Surrogate-model predictions

At the estimated hybrid DFT (HSE06) level, diffusion of Se-site F via Se vacancies in Se1 Zn1 (1+ charge state) shows a migration barrier of 2.29 eV.
According to ML-hybrid DFT (HSE06), diffusion of B-site Ca via B vacancies in As1 B1 (space group F-43m, no. 216) (zinc-blende, 2+ charge state) has a migration barrier of 3.53 eV.
According to ML-estimated hybrid DFT (HSE06), Ni interstitial migration in O2 Ti1 (space group I41/amd, no. 141) (anatase, neutral charge state) has a migration barrier of 0.68 eV.
At the surrogate DFT (r2SCAN) level, C interstitial migration in Al5 O12 Y3 (space group Ia-3d, no. 230) (garnet, neutral charge state) shows a migration barrier of 1.36 eV.
At the ML-estimated DFT (r2SCAN) level, diffusion of Ta-site B via Ta vacancies in Ta (space group Im-3m, no. 229) (bcc) shows a migration barrier of 1.15 eV.
At the ML-estimated DFT (r2SCAN) level, diffusion of Zn-site Si via Zn vacancies in S1 Zn1 (space group F-43m, no. 216) (zinc-blende, 2- charge state) shows a migration barrier of 1.84 eV.
At the estimated hybrid DFT (HSE06) level, diffusion of Te-site Se via Te vacancies in Cd1 Te1 (1+ charge state) shows a migration barrier of 1.73 eV.
According to ML-hybrid DFT (HSE06), Mn interstitial migration in Mg1 O1 (3+ charge state) has a migration barrier of 0.9 eV.
At the ML-estimated DFT (r2SCAN) level, diffusion of C-site S via C vacancies in C1 Si1 (space group P63mc, no. 186) (4H, 1- charge state) shows a migration barrier of 3.53 eV.
According to estimated DFT (r2SCAN), W migration by the interstitial mechanism in GaAs (space group F-43m) (zinc-blende, charge +1) has a migration barrier of 1.14 eV.
According to ML-estimated DFT (r2SCAN), diffusion of O-site Te via O vacancies in Hf1 O4 Si1 (space group I41/amd, no. 141) (zircon-type, 2- charge state) has a migration barrier of 4.52 eV.
At the ML-predicted hybrid DFT (HSE06) level, diffusion of N-site Te via N vacancies in N4 Si3 (space group P63/m, no. 176) (β-phase, 2+ charge state) shows a migration barrier of 5.03 eV.